Estimates, from a fitted model

ML-estimated Young's modulus [GPa]
Al0.09Ga0.91PO4: 66
Ho1 Mn3 N19 Rb6 Se6: 27.2
V0.4Nb0.6S2: 75
EuGa8Pd4: 119
Bi3 Nb1 O7: 110
TiNbSb: 147
I1 W6: 217
La1.92Ce0.08C2.931: 110